Machine-learning estimates, not calculations

{"compound": "film of NiSi (001) on NdZn (100)", "method": "ML-predicted r2SCAN+rVV10", "work of separation [J/m²]": 3.09}
{"compound": "film of Nb (110) on OsAl2 (101)", "method": "ML-predicted r2SCAN+rVV10", "remark": "this method failed a lab check: work of separation", "work of separation [J/m²]": 3.99}
{"compound": "film of AlN (11-20) on ScAl3N4 (010) [wurtzite (11-20)]", "method": "ML-predicted r2SCAN+rVV10", "work of separation [J/m²]": 4.61}
{"compound": "film of Mg (0001) on W2B (101)", "method": "ML-predicted r2SCAN+rVV10", "work of separation [J/m²]": 2.83}
{"compound": "film of Al (111) on hexagonal La (0001)", "method": "ML-predicted r2SCAN+rVV10", "work of separation [J/m²]": 2.19}
{"compound": "I4/mcm Ta2Ni(110) on P63/mmc Er(10-11)", "method": "ML-predicted r2SCAN+rVV10", "work of separation [J/m²]": 3.81}
{"compound": "film of Ga (010) on MgGa2O4 (001)", "method": "ML-predicted r2SCAN+rVV10", "remark": "this method failed a lab check: a work of adhesion's change between two substrates", "work of separation [J/m²]": 0.44}
{"compound": "film of RbO (011) on hexagonal GaN (11-20)", "method": "ML-predicted r2SCAN+rVV10", "work of separation [J/m²]": 0.5}
{"compound": "F-43m CdSe(100) on Fm-3m MgO(100)", "method": "ML-predicted r2SCAN+rVV10", "work of separation [J/m²]": 0.6}
{"compound": "film of Pt (110) on CuS2 (100)", "method": "ML-predicted r2SCAN+rVV10", "work of separation [J/m²]": 2.19}
{"compound": "film of TiSe (10-10) on CdZnTe2 (100) [zincblende (110)]", "method": "ML-predicted r2SCAN+rVV10", "remark": "this method failed a lab check: work of separation", "work of separation [J/m²]": 0.36}
{"compound": "film of TbMg (111) on YScO3 (110)", "method": "ML-predicted r2SCAN+rVV10", "remark": "this method failed a lab check: work of separation", "work of separation [J/m²]": 2}